Surrogate-model predictions

body-centered cubic Nb (111)/cubic LaRh2 (111) interface; ML-estimated r2SCAN+rVV10; W_sep: 3.48 J m⁻²
fcc Cu (110)/simple cubic Po (100) interface; ML-estimated r2SCAN+rVV10; W_sep: 1.58 J m⁻²
t-ZrO2 (001)/chalcopyrite MgGeAs2 (001) interface; ML-estimated r2SCAN+rVV10; W_sep: 0.91 J m⁻²
B2 TbZn (110)/triclinic HfZrO4 (001) [baddeleyite (001)] interface; ML-estimated r2SCAN+rVV10 (remark: this method failed a lab check: work of separation); W_sep: 2.08 J m⁻²
I41/amd NbBO4(100) on R-3m LiRhO2(0001); ML-estimated r2SCAN+rVV10; W_sep: 1.16 J m⁻²
AlB2-type ThNi2 (10-11)/hexagonal CdS (10-10) interface; ML-estimated r2SCAN+rVV10 (remark: this method failed a lab check: work of separation); W_sep: 1.73 J m⁻²
cubic NdB6 (111)/tetragonal NbAs (101) interface; ML-estimated r2SCAN+rVV10; W_sep: 1.79 J m⁻²
hexagonal SrPd5 (10-10)/trigonal Mg4Ta2O9 (0001) interface; ML-estimated r2SCAN+rVV10 (remark: this method failed a lab check: work of separation); W_sep: 1.01 J m⁻²
tetragonal Zr9S2 (001)/β-Mn-type Mo3Al2C (100) interface; ML-estimated r2SCAN+rVV10; W_sep: 4.8 J m⁻²
I4/m Ga2Te5(121) on R-3m CuGaO2(01-12); ML-estimated r2SCAN+rVV10; W_sep: 0.57 J m⁻²
cubic Laves phase LuIr2 (100)/cubic SrN2O6 (100) interface; ML-estimated r2SCAN+rVV10 (remark: this method failed a lab check: work of separation); W_sep: 2.24 J m⁻²
cubic RuAl (110)/hexagonal LaSeF (0001) interface; ML-estimated r2SCAN+rVV10 (remark: this method failed a lab check: work of separation); W_sep: 1.02 J m⁻²
cubic LuPd (110)/rhombohedral NiCl2 (0001) interface; ML-estimated r2SCAN+rVV10 (remark: this method failed a lab check: work of separation); W_sep: 0.45 J m⁻²
P63/mmc Ru(10-10) on P6/mmm YCu5(10-10); ML-estimated r2SCAN+rVV10; W_sep: 3.81 J m⁻²
Pt3Sn(111) on AlN(10−10) (wurtzite structure); ML-estimated r2SCAN+rVV10 (remark: this method failed its lab check); W_sep: 2.47 J m⁻²
perovskite NdGaO3 (110)/cubic LiBr (110) interface; ML-estimated r2SCAN+rVV10; W_sep: 0.86 J m⁻²
hexagonal ZrB2 (10-11)/tetragonal Ni3P (110) interface; ML-estimated r2SCAN+rVV10; W_sep: 3.12 J m⁻²
orthorhombic SrCaGe (100)/cubic SrS (100) interface; ML-estimated r2SCAN+rVV10; W_sep: 0.62 J m⁻²
P63/m Nb3Te4(10-10) on Pnma IrGe(011); ML-estimated r2SCAN+rVV10; W_sep: 1.66 J m⁻²
Pnnm CuSe2(001) on R-3m YOF(01-12); ML-estimated r2SCAN+rVV10 (remark: this method failed a lab check: work of separation); W_sep: 0.46 J m⁻²
cubic ScAl3 (100)/hexagonal NbN (10-10) interface; ML-estimated r2SCAN+rVV10; W_sep: 3.26 J m⁻²
Pm-3m TbMg(110) on Pm-3m Sr3SnO(110); ML-estimated r2SCAN+rVV10; W_sep: 0.99 J m⁻²
tetragonal Sr3Ti2O7 (001)/wurtzite-stannite Cu2CdSiSe4 (010) interface; ML-estimated r2SCAN+rVV10; W_sep: 0.41 J m⁻²
tetragonal WSi2 (110)/trigonal Ni2In3 (10-10) interface; ML-estimated r2SCAN+rVV10; W_sep: 2.77 J m⁻²